Estimates, from a fitted model

Table. ML-estimated Debye temperature θ_D [K].
MgIn2Te4: 167
Li1 Tc2 (space group P6_3/mmc): 351
Pt3 Si1 Tb1: 254
Sr8Ga13.3Si32.7: 370
CeAs0.5P4.5: 334
B1 Mn2 V1: 631
Ca3 O2 P2 Sr2: 376
Ca5 P4: 376